Surrogate-model predictions

Crystal; Theory; Remark; Work of separation [J m⁻²]
HfRu(110) on Sn(110); ML-predicted r2SCAN+rVV10; -; 2.6
Ca(111) on SrHfO3(001) (orthorhombic perovskite structure); ML-predicted r2SCAN+rVV10; this method failed a lab check: a work of adhesion's change between two substrates; 1.4
PrHg(111) on LaNi₂(111); ML-predicted r2SCAN+rVV10; -; 2.7
Mo₂C(010) on NiMnSb(110); ML-predicted r2SCAN+rVV10; -; 3.2
P63/mmc Cr2AlC(0001) on P42/mnm SnO2(110); ML-predicted r2SCAN+rVV10; this method failed a lab check: work of separation; 2.9
Pm-3m TmIn3(111) on I4/mcm Ni2B(110); ML-predicted r2SCAN+rVV10; -; 3.3
Fe₂B(101) on CdO(100); ML-predicted r2SCAN+rVV10; this method failed a lab check: work of separation; 1.8
MgO₂H₂(0001) on CdBr₂(0001) [4H polytype]; ML-predicted r2SCAN+rVV10; -; 0.2
Fm-3m ZrN(100) on Pm-3m CsPbF3(100); ML-predicted r2SCAN+rVV10; this method failed a lab check: work of separation; 1.5
Fm-3m TbAs(100) on Immm V3B4(110); ML-predicted r2SCAN+rVV10; -; 2.2
K₂MgH₄(001) on PrBr₃(101̄0); ML-predicted r2SCAN+rVV10; -; 0.2
Re(0001) on C(0001) (graphite structure); ML-predicted r2SCAN+rVV10; this method failed its lab check; 0.7
P-6m2 MoP(10-10) on Pm-3m MgPd(111); ML-predicted r2SCAN+rVV10; -; 2.8
Hf₃Te₂(001) on Co₂B(110); ML-predicted r2SCAN+rVV10; -; 1.6
NdGa₂(0001) on BiI₃(0001); ML-predicted r2SCAN+rVV10; this method failed a lab check: work of separation; 1.5
Pm-3m FeNi3(100) on Im-3m V(100); ML-predicted r2SCAN+rVV10; -; 5
Pm(0001) on Ge₂Sb₂Te₅(0001); ML-predicted r2SCAN+rVV10; this method failed a lab check: work of separation; 1.9
SrMg(110) on TiRu(100); ML-predicted r2SCAN+rVV10; -; 2.7
Ni₃Sn₄(100) on YbSi₂(112̄0); ML-predicted r2SCAN+rVV10; -; 2.4
FeRh(111) on SrCl₂(111); ML-predicted r2SCAN+rVV10; this method failed a lab check: work of separation; 0.7
Fm-3m Co2FeAl(111) on Pmc21 AlGaN2(010) [wurtzite (10-10)]; ML-predicted r2SCAN+rVV10; this method failed a lab check: work of separation; 2.3
Pm-3n V3Si(100) on Pmn21 WTe2(001); ML-predicted r2SCAN+rVV10; -; 1.4
ScAl₃(100) on Pt₂Si(101); ML-predicted r2SCAN+rVV10; -; 3.2
Zr₂Se(100) on Th₂N₂Te(101); ML-predicted r2SCAN+rVV10; this method failed a lab check: work of separation; 0.8
Pm-3m TiTc(100) on Im-3m V(111); ML-predicted r2SCAN+rVV10; -; 6.6
In(101) on WC-ended W2C(110) (ζ-Fe2N structure); ML-predicted r2SCAN+rVV10; this method has passed no lab check, and failed one on pairs that react; 2.4
GaSb(100) on Rb₂CaH₄(001); ML-predicted r2SCAN+rVV10; -; 0.5
Pm-3m HoMg(110) on Pm-3m BaZrO3(110); ML-predicted r2SCAN+rVV10; this method failed a lab check: work of separation; 1.7
TlSbTe₂(0001) on Pb₂OClF(111); ML-predicted r2SCAN+rVV10; -; 0.3
c-BN(100) on RuIn₃(001); ML-predicted r2SCAN+rVV10; -; 1.5
tugarinovite-structured MoO₂(010)–La(001) interface; ML-predicted r2SCAN+rVV10; this method has passed no lab check, and failed one on pairs that react; 3
hexagonal Co(101̄1) on TeO₂(101); ML-predicted r2SCAN+rVV10; this method failed a lab check: work of separation; 1.5